Estimated by a model fitted to DFT

SiGe, ordered as zinc blende (the real alloy is random), O_i interstitial beside Bi replacing a Ge atom / ML-estimated HSE06 / binding energy (positive if they attract) (between neutral defects) 0.03 eV
Si2N2O (Cmc21), complex of one W atom in place of a host Si atom and a single Ga atom replacing Si at nearest-neighbour separation / ML-estimated HSE06 (remark: shallow levels aren't counted) / ε(+1/0) measured down from the conduction band edge 3.73 eV
La2O3, Ta_i in the +2 charge state, hexagonal / estimated HSE06 / migration barrier 1.55 eV
zinc-blende ZnS, N occupying one S site and the Ag-on-Zn substitution on neighbouring sites / ML-predicted HSE06 / binding energy (positive if they attract) (Ag_Zn(-1) + N_S(-1) → Ag_Zn–N_S(-2)) -0.38 eV
crystalline InGaZnO4, with Ga and Zn ordered in rows, Mn_Zn-V_In pair / estimated HSE06 (remark: shallow levels aren't counted) / thermodynamic -2/-3 level above the valence band 2.24 eV
zinc-blende GaAs (F-43m), Ge on Ga's site next to O on As's site / ML-predicted HSE06 / pair binding energy at total charge +2 -0.28 eV
c-Si, Pd on Si's site next to Se on Si's site / ML-estimated HSE06 / binding energy (positive if they attract) (Fermi level at the conduction band's bottom) 1.24 eV
monoclinic HfO2, one Y atom in place of a host Hf atom and Si at a site normally held by O side by side / ML-predicted HSE06 (remark: shallow levels aren't counted) / -1/-2 ionization level above the VBM 3.66 eV
alpha-quartz SiO2 (P3221), Ag on Si's site next to Ge on Si's site / ML-estimated HSE06 / binding energy of the pair in charge state -3 0.08 eV
diamond-cubic Ge, O at a Ge site next to an O interstitial / ML-estimated HSE06 (remark: shallow levels aren't counted) / transition level above valence band (+1/0) 0.16 eV
α-Al2O3, Sb_Al substitutional defect and the Sb-on-Al substitution side by side / surrogate HSE06 (remark: shallow levels aren't counted) / 0/-2 charge-state transition energy above the VBM 6.75 eV
GaN, -3 state of vacancy-assisted Mo on Ga sites (with V_Ga), wurtzite / surrogate HSE06 / diffusion barrier 2.57 eV
wurtzite BeO, cobalt interstitial beside a molybdenum atom occupying a beryllium site / ML-predicted HSE06 / binding energy associated with Mo_Be(-2) + Co_i(-2) → Mo_Be–Co_i(-4) 1.27 eV
rutile TiO2, Mg on Ti's site next to Nb on Ti's site / estimated HSE06 (remark: shallow levels aren't counted) / transition level below conduction band (+1/-1) 2.97 eV
β-Ga2O3, 1NN complex of one Y atom in place of a host Ga atom with Ga at an interstitial site / surrogate HSE06 / neutral-state association energy 0.23 eV
zircon, ZrSiO4, interstitial Sn atom [+2] / surrogate r2SCAN / migration energy 0.73 eV
tetragonal SrTiO3, Zn on interstitial sites in charge state 0 / ML-estimated HSE06 / migration barrier 1.12 eV
zinc-blende BAs, nearest-neighbor pair of interstitial N and F replacing an As atom / ML-HSE06 / fixed-charge binding energy for F_As(+1) + N_i(0) → F_As–N_i(+1) 2.93 eV
molybdenite (MoS2) (P63/mmc), As_Mo-Re_Mo pair / ML-estimated HSE06 (remark: shallow levels aren't counted) / 0/-1 thermodynamic level below the CBM 0.03 eV
ZnSe, interstitially diffusing Ge in the 0 charge state, zinc-blende / ML-estimated r2SCAN / rate-limiting migration barrier 0.59 eV
rhombohedral LaAlO3, complex of As substituting for La and Sc substituting for Al / estimated HSE06 / binding energy (positive if they attract) (As_La(-2) + Sc_Al(0) → As_La–Sc_Al(-2)) 0.37 eV
4H-SiC, complex of substitutional phosphorus on the carbon sublattice and the silicon vacancy / ML-HSE06 (remark: shallow levels aren't counted) / location of ε(0/-1) above the valence band edge 1.74 eV
Hf0.5Zr0.5O2 in hafnia's polar orthorhombic form, with Hf and Zr in alternate (001) planes, substitutional Te on the O site paired with a single Sr atom replacing Hf at nearest-neighbour distance / ML-estimated HSE06 (remark: shallow levels aren't counted) / transition level above valence band (+2/0) 1.73 eV
monoclinic ZrO2, Sn_Zr substitution paired with substitutional Ta on the Zr sublattice / ML-predicted HSE06 / energy released by the reaction Sn_Zr(-2) + Ta_Zr(0) → Sn_Zr–Ta_Zr(-2) 0.12 eV
CdTe (F-43m), Zr_Cd–V_Cd pair in the 0 charge state, zinc-blende / ML-estimated HSE06 / migration enthalpy 1.4 eV
WS2, diffusing Sc interstitials carrying total charge +1, bulk 2H / ML-r2SCAN / migration barrier 1.57 eV
wurtzite AlN, I on N's site next to Mn on Al's site / estimated HSE06 (remark: shallow levels aren't counted) / ε(+3/+2) − E_V 0.11 eV
cubic BN, W on B's site next to interstitial Fe / ML-HSE06 (remark: shallow levels aren't counted) / thermodynamic +2/+1 level above the valence band 2.79 eV
litharge-type SnO, cadmium at a tin site next to fluorine replacing an oxygen atom / surrogate HSE06 (remark: shallow levels aren't counted) / ε(+1/-1) referenced to the valence band edge 0.17 eV
HfSiO4 (I41/amd), Zn on Si's site next to interstitial H / estimated HSE06 / binding energy for all-neutral constituents 6.05 eV
LiTaO3 (R3c), Mn migration by the interstitial mechanism, rhombohedral, charge +1 / ML-estimated r2SCAN / diffusion barrier 1.29 eV
rutile GeO2, As on Ge's site next to Ta on Ge's site / ML-HSE06 / energy released by the reaction As_Ge(+1) + Ta_Ge(+1) → As_Ge–Ta_Ge(+2) -0.24 eV